- CaNaP<sub>3</sub>O<sub>9</sub> (space group P-1, no. 2): ML-r2SCAN total (electronic + ionic) dielectric constant 6.1
- Ba<sub>2</sub>AlNbO<sub>6</sub> (barium aluminum niobate) (space group Pmc2<sub>1</sub>, no. 26): ML-r2SCAN total (electronic + ionic) dielectric constant 27
- Ba3ScBiSb2 (space group C2/m): ML-r2SCAN total (electronic + ionic) dielectric constant 16
- RaZnB2O5 (space group C2): ML-r2SCAN total (electronic + ionic) dielectric constant 8
- KCuZnTe2 (space group Pnma): ML-r2SCAN and HSE06 total (electronic + ionic) dielectric constant 11
- NiSbO<sub>4</sub> (space group P2<sub>1</sub>, no. 4): ML-r2SCAN+U and HSE06 total (electronic + ionic) dielectric constant 14
- TaMg<sub>3</sub>As<sub>3</sub>O (space group P-1, no. 2): ML-r2SCAN and r2SCAN+rVV10 total (electronic + ionic) dielectric constant 19
- Ga<sub>6</sub>ZnSr<sub>5</sub>S<sub>15</sub> (space group Ama2, no. 40): ML-r2SCAN total (electronic + ionic) dielectric constant 11
- MgBiF6 (space group R-3): ML-r2SCAN and HSE06 total (electronic + ionic) dielectric constant 7
- MnFeP<sub>4</sub>O<sub>12</sub> (manganese iron cyclotetraphosphate) (space group C2/c, no. 15): ML-r2SCANh total (electronic + ionic) dielectric constant 6.2
- PbPo<sub>2</sub>O<sub>6</sub> (space group Aea2, no. 41): ML-HSE06 total (electronic + ionic) dielectric constant 37
- TaTl<sub>3</sub>S<sub>4</sub> (space group I-43m, no. 217): ML-r2SCAN and r2SCAN+rVV10 total (electronic + ionic) dielectric constant 17
- FeAl2(PO4)3 (space group C2): ML-r2SCAN+U and HSE06 total (electronic + ionic) dielectric constant 4.9
- Al4Cr2O9 (space group P-3c1): ML-r2SCAN+U and HSE06 total (electronic + ionic) dielectric constant 10
- Dy<sub>2</sub>TeS<sub>2</sub> (space group Immm, no. 71): ML-HSE06 total (electronic + ionic) dielectric constant 14
- Zr<sub>2</sub>BaLiF<sub>11</sub> (space group I4/m, no. 87): ML-r2SCAN total (electronic + ionic) dielectric constant 10
- K3NaNb2Ge2O12 (space group Fmmm): ML-r2SCAN total (electronic + ionic) dielectric constant 28
- SnZn<sub>2</sub>GeAs<sub>4</sub> (space group I-4, no. 82): ML-r2SCAN total (electronic + ionic) dielectric constant 16
- VO(PO<sub>4</sub>) (vanadyl phosphate) (space group Pnma, no. 62): ML-HSE06 total (electronic + ionic) dielectric constant 10
- CrLa<sub>4</sub>OSe<sub>6</sub> (space group Pmn2<sub>1</sub>, no. 31): ML-r2SCAN total (electronic + ionic) dielectric constant 24
- Ag<sub>2</sub>CaF<sub>6</sub> (space group P-1, no. 2): ML-r2SCAN+rVV10 and HSE06 total (electronic + ionic) dielectric constant 7
- BeGaBO4 (space group R3): ML-r2SCAN+U and HSE06 total (electronic + ionic) dielectric constant 7
- RhCa<sub>3</sub>CF<sub>9</sub> (space group P-42m, no. 111): ML-r2SCAN and HSE06 total (electronic + ionic) dielectric constant 7
- MgCaTe<sub>2</sub> (space group R-3m, no. 166): ML-r2SCAN total (electronic + ionic) dielectric constant 15